film of Ti₀.₆Y₀.₄O₁.₈ on InP
functional: ML-r2SCAN with hybrid band edges
remark: a learned potential made the glass; this method failed a lab check
CBO (Ti₀.₆Y₀.₄O₁.₈ relative to InP): 1.70 eV

cubic Sr₂₄Zr₃GeO₃₂ [Pm-3m, no. 221]
functional: ML-DFT (r2SCAN)
incompressibility: 95 GPa

crystalline Nb3TiN4 on amorphous Al2O3 with 4.5 O/nm² between them
functional: ML-DFT (r2SCAN)
remark: a learned potential made the glass; this method failed a lab check
EWF: 5.33 eV

InB glass (atomic ratio In:B = 84:16, 2.503 g/cm3)
functional: ML-r2SCAN+rVV10
remark: a learned potential made the glass
Young's modulus E: 68 GPa

cubic intermetallic LiLaAuAl [F-43m, no. 216], (100)-oriented surface
functional: ML-DFT (r2SCAN)
surface energy per unit area: 0.87 J/m²

monoclinic Mn₂AuGe (manganese gold germanide) [P2₁/m, no. 11]
functional: ML-DFT (r2SCAN)
formation enthalpy: -0.19 eV/atom

AgNb2O6 [Pca21]
functional: ML-DFT (r2SCAN)
estimated E_gap: 0.53 eV

a-SiO₂/a-HfO₂ (B oxide layer, 10.9×10¹⁴ cations cm⁻²)
functional: ML-DFT (r2SCAN)
remark: a learned potential made the glass; this method failed a lab check; the HfO2 is largely crystalline
Vth shift: -0.140 V

triclinic Ca₁₆Cr₁₅WO₄₈ (calcium chromium tungsten oxide) [P-1, no. 2]
functional: ML-r2SCAN+U
shear modulus of elasticity: 106 GPa

orthorhombic CsInGaAs₅ (cesium indium gallium arsenide) [P2₁2₁2, no. 18], temp. 300 K
functional: ML-DFT (r2SCAN)
κL (isotopically pure): 1.96 W/m-K

interface between Pd₃Tc and HfSiO₄, interfacial oxygen 7 nm⁻²
functional: ML-DFT (r2SCAN)
remark: a learned potential made the glass
ideal work of separation with unrelaxed surfaces: 1.36 J/m²

orthorhombic magnesium metagermanate (MgGeO₃) [Pnma, no. 62], Ge_Mg, in the growth limit that most favours this defect
functional: ML-r2SCAN with HSE06 band edges
remark: further charges may be stable
formation energy (EF = Eg/2): -0.12 eV

Ni₂P on top of Ga₂AsSb(001)
functional: ML-DFT (r2SCAN)
interfacial energy σ: 0.77 J/m²

monoclinic Ta₃Nb₂Zn₃SnO₁₅ [C2/c, no. 15]
functional: ML-DFT (r2SCAN)
formation enthalpy: -2.49 eV/atom

AlOF [C2/m]
functional: ML-DFT (r2SCAN)
shear modulus of elasticity: 63 GPa

TbGd3Sn4O14 [I-42m]
functional: ML-r2SCAN, with HSE06's ε∞
static relative permittivity: 21.8

tetragonal Sc₁₂FeSbCN₉ [P4/nmm, no. 129], (110)-oriented surface
functional: ML-DFT (r2SCAN)
work function: 3.07 eV

Sb(0001) bonded to graphite-type C(0001)
functional: ML-r2SCAN+rVV10
remark: this method failed a lab check
work of separation: 0.29 J/m²

rhombohedral intermetallic NbZn₁₂ [R-3, no. 148], (4-3-11)-oriented surface
functional: ML-RPBE
nitrogen adsorption energy calculated with the RPBE functional: -0.53 eV

Sb(0001) bonded to NaTaO₃(120)
functional: ML-r2SCAN+rVV10 with HSE06 band edges
electron barrier height: 0.35 eV

monolayer SnSe on Co(0001)
functional: ML-r2SCAN+rVV10
work of separation without relaxation: 2.30 J/m²

Sn₂As₂Se₅ bilayer
functional: ML-r2SCAN+rVV10
remark: this method failed a lab check
work of separation: 0.335 J/m²

IrSn on top of F-terminated diamond(001)
functional: ML-DFT (r2SCAN)
interfacial energy σ: -2.98 J/m²

tetragonal copper aluminum diselenide (CuAlSe₂) [P-4m2, no. 115], Mg_Al
functional: an ML model of the study of a defect (r2SCAN, against HSE06's band edges, with one trapped carrier's self-interaction removed)
remark: further charges may be stable
formation energy of the defect with the Fermi level at mid-gap, under growth conditions that favour it: -0.16 eV

triclinic Hf₃Sn₂Ge₃O₁₆ [P-1, no. 2], V_Sn (q = 0), in the tin-rich limit
functional: ML-DFT (r2SCAN)
ΔEf: 11.56 eV

Y2NbC2 [P-3m1], (01-13) surface
functional: ML-DFT (r2SCAN)
work function: 2.96 eV

orthorhombic CsBeYSe₃ (cesium beryllium yttrium selenide) [Cmcm, no. 63]
functional: ML-r2SCAN+rVV10
electron effective mass: 0.61 m0

B₆As(10-11) (R-3m) on a RbTmS₂(10-14) (R-3m) substrate
functional: ML-r2SCAN+rVV10 with HSE06 band edges
remark: 4f levels left out
valence-band offset (B₆As minus RbTmS₂): 0.46 eV

monoclinic Li₄C₄As [P2₁/m, no. 11], (101)-oriented surface
functional: ML-DFT (PBEsol)
work function: 3.01 eV

WSrTaSi glass (atomic ratio W:Sr:Ta:Si = 44:33:18:5)
functional: ML-DFT (r2SCAN)
remark: a learned potential made the glass
ρ: 8.92 g/cm3

cubic Au₇Se (gold selenide) [Fm-3m, no. 225], (111)-oriented surface
functional: ML-RPBE
RPBE-calculated adsorption energy E_ads for OOH: 4.32 eV

monoclinic Cu₆Zn₃Sn₃Se₄S₈ [Cm, no. 8], Al_Zn, in the growth limit that most favours this defect
functional: ML-r2SCAN with HSE06 band edges
remark: further charges may be stable
formation energy (EF = Eg/2): 0.48 eV